{"compound": "Y2Si2S7", "space_group": "Pnma, #62", "method": "ML-r²SCAN", "real part of the refractive index": 2.3}
{"compound": "Sc2GeS5", "space_group": "P21/c, #14", "method": "ML-r²SCAN", "Fröhlich coupling constant α for electrons": 1.8}
{"compound": "PdCu2Au4", "space_group": "Cmmm, #65", "method": "ML-r²SCAN", "best-axis ρλ [×10⁻¹⁶ Ω m²]": 10}
{"compound": "YbAlInIrSe4", "space_group": "P213", "method": "ML-r²SCAN", "shear wave velocity [km/s]": 1.8}
{"compound": "RbRhTe2", "space_group": "P-3m1, #164", "method": "ML-r2SCAN+rVV10 shifted to the HSE06 gap", "refractive index n (λ → ∞)": 3.5}
{"compound": "Fe5CdSb3", "space_group": "P4/nmm, #129", "method": "ML-r²SCAN", "Young modulus [GPa]": 78}
{"compound": "AlTb3HfSe8", "space_group": "R3m, #160", "method": "ML-r2SCAN shifted to the HSE06 gap", "ideal solar cell efficiency η (thickness L = 0.5 μm, direct absorption) [%]": 17}
{"compound": "Pb(001)/corundum-type In2O3(0001) interface", "method": "ML-r2SCAN+rVV10", "interlayer distance at the interface [Å]": 2.1}
{"compound": "SbO", "space_group": "Fddd", "method": "ML-r2SCAN+rVV10", "interband ε2 averaged over 800–2500 nm": 8}
{"compound": "Ca2RhGa2", "space_group": "C2/m, #12", "method": "ML-r²SCAN", "Poisson's ratio σ": 0.30}
{"compound": "RbK5Br6", "space_group": "C2/m, #12", "method": "ML-r2SCAN+SOC", "α (VB spin splitting) [eV Å]": 0.000}
{"compound": "La2Mg3Zn4Si", "space_group": "P-4m2, #115", "method": "ML-r²SCAN", "vF,rms [×10⁵ m/s]": 4.9}
{"compound": "sodium metatantalate", "space_group": "R3c, #161", "method": "ML-r2SCAN shifted to the HSE06 gap", "refractive index n (λ → ∞)": 2.1}
{"compound": "NCoPdGe", "space_group": "F-43m, #216", "method": "ML-r²SCAN", "K/μ": 3.5}
{"compound": "NaSmF4", "space_group": "P1", "system": "(-211) surface, from the bulk band edges", "method": "ML-HSE06", "remark": "4f levels left out", "conduction band minimum below the vacuum level [eV]": 0.6}
{"compound": "CdZn4Se4S", "space_group": "Imm2, #44", "system": "calculated at 300 K", "method": "ML-r2SCAN+rVV10", "Λ_median of heat-carrying phonons [nm]": 176}